ML-r2SCAN with HSE06 band edges gives Hf2Au on Si(111), with segregated Ba (remark: this method failed a lab check) an E$_c$ − E$_F$ at the interface of 0.3 eV.
ML-r2SCAN gives a neutral Sr vacancy defect in Nb$_2$Sr$_2$Te$_7$ (space group No. 4) (Sr-rich) a formation energy of 4.7 eV.
ML-r2SCAN+rVV10 gives Ca6N2Te3 (space group R-3c) a ΔE$_f$ of -1.6 eV/atom.
ML-r2SCAN gives Pt$_{15}$HfMg$_4$ (space group No. 123) a ħω_p of 4.7 eV.
ML-r2SCAN+rVV10 with HSE06 band edges predicts that Pnma PtSi(011) on F-43m ZnSe(111)A (remark: this method failed a lab check) has an E$_c$ − E$_F$ at the interface of 1.0 eV.
ML-r2SCAN+U and HSE06 gives MnCaGe (space group No. 129) an electronic dielectric constant of 15.
ML-r2SCAN predicts that largely disordered PtZr on amorphous Al2O3 with 4.5 O/nm² between them (remark: a learned potential made the glass) has an ideal work of separation with unrelaxed surfaces of 3.4 J m-2.
ML-r2SCAN+rVV10 with HSE06 band edges gives single-layer ZrSe$_2$ supported on Hf (10$\bar{1}$0) (remark: this method failed a lab check) an E$_c$ − E$_F$ at the interface of 0.4 eV.